Surrogate-model predictions for real and hypothetical materials.

## bcc Cs(100)/zinc-blende ZnTe(100) interface, lattice match 2
ML-r²SCAN+rVV10 with HSE06 band edges results
remark: this method failed a lab check
n-type Schottky barrier: 0.60 eV

## Ba2AsF (P-1), (001) surface, from the bulk band edges
ML-r2SCAN results
ionisation energy: 2.43 eV

## orthorhombic Ni3B(011)/cubic AlP(100) interface
ML-r²SCAN+rVV10 results
remark: this method failed a lab check
W_sep: 3.26 J m⁻²

## Zr2Ni3As3 (Pnma)
ML-r2SCAN results
free-carrier plasma frequency: 2.15 eV

## Pm-3m AuZn(110) on Fm-3m SrO(100)
ML-r²SCAN+rVV10 with HSE06 band edges results
remark: this method failed a lab check
n-type Schottky barrier: 2.23 eV

## CsCu5Sb6W9Se9 (P3m1)
ML-r²SCAN+rVV10 results
E_form: -0.30 eV per atom

## amorphous SiO2/HfO2 stack with an oxide layer whose cations are 75% lanthanum and 25% phosphorus
ML-r2SCAN results
remark: a learned potential made the glass; this method failed a lab check; the HfO2 is largely crystalline
gate threshold voltage shift: -0.558 V

## Si3(BO3)4 (I-43d)
ML-r2SCAN results
predicted bandgap energy: 6.63 eV

## Rb2TeO4 (P2_1/c)
ML-r2SCAN results
directionally averaged lattice thermal conductivity κl at 300 K for a monoisotopic composition (Peierls–Boltzmann equation, r2SCAN): 0.64 W/m·K

## WB2 contact to CdS(0001)
ML-r2SCAN results
interfacial energy σ: 1.29 J m⁻²

## VK3O3S (P2_1/m), fluorine incorporated on the sulfur sublattice (F_S)
ML-HSE06 results
remark: further charges may be stable
transition level ε(0/-) measured from the VBM: 4.14 eV

## Ir3Rh2Y (P6/mmm), (30-31) surface
ML-r2SCAN results
surface energy σ: 2.23 J m⁻²

## amorphous Si0.73Al0.15La0.12O1.86
ML-r2SCAN results
remark: a learned potential made the glass
energy of formation (E_form): -3.05 eV per atom

## MoNiSi (P3212), (2-1-11) surface
ML-LDA results
workfunction: 5.00 eV

## BiBO3 (C2/c), (30-1) surface
ML-r2SCAN results
ionisation energy: 5.97 eV

## RhOs2CeB2 (Cmmm)
ML-PBEsol results
elastic shear modulus: 136 GPa

## Zr9Ac2Cs6B2O30 (P2_1/m)
ML-r²SCAN0 results
remark: without LO-TO splitting
highest optical phonon frequency at Γ: 1352 cm⁻¹

## alpha-Ta, Ga as a dilute alloying solute
ML-r2SCAN results
solution energy referenced to the solute's elemental chemical potential: -0.40 eV

## crystalline MoZn deposited on a-HfO2
ML-r2SCAN results
remark: a learned potential made the glass; this method failed a lab check
effective work function: 4.01 eV

## double-layer NiHTe3
ML-r²SCAN+rVV10 results
remark: this method failed a lab check
work of separation W_sep: 0.420 J m⁻²

## Al10Te6Se9 (R-3m)
ML-r²SCAN and HSE06 results
static dielectric constant ε0: 10.1

## PtWO4 (I41md)
ML-r2SCAN results
hole effective mass: 1.06 m_e

## FrFe2F7 (Amm2), at 300 K
ML-r²SCAN+U results
isotope-pure lattice thermal conductivity (LTC): 1.46 W/m·K

## Fe8SeS3O8 (I4/mmm), oxygen vacancy (v_O) diffusion, ion charge: -2, path: the easiest
ML-r²SCAN on a learned potential's paths results
activation barrier for hopping: 0.96 eV

## Pt2SrS4 (P2_1/m)
ML-r2SCAN results
remark: without LO-TO splitting
highest optical phonon frequency at Γ: 452 cm⁻¹

## Ir(110)/1L WS2 contact
ML-r²SCAN+rVV10 with HSE06 band edges results
remark: this method failed a lab check
n-type Schottky barrier: 0.94 eV

## Ca2MgS3 (Imm2)
ML-r2SCAN results
conduction-band effective mass: 0.46 m_e

## Nb3Co deposited on a-ZrO2
ML-r2SCAN results
remark: a learned potential made the glass
work of adhesion Wad for rigid separation: 3.30 J m⁻²

## PtSc3Ge2 (Pnma), (102) surface
ML-r2SCAN results
workfunction: 3.49 eV

## CrMgCe3S7 (P6_3), 300 K
ML-r2SCAN results
isotope-pure lattice thermal conductivity (LTC): 2.04 W/m·K

## Al3InAs4 (P-43m), Al_i migration, ion charge: 3, path: the easiest
ML-r²SCAN on a learned potential's paths results
activation barrier for hopping: 1.40 eV

## ZnCd2Rb3F9 (P-3m1), neutral missing fluorine atom (v_F), F-rich conditions
ML-r2SCAN results
formation energy E_f: 5.11 eV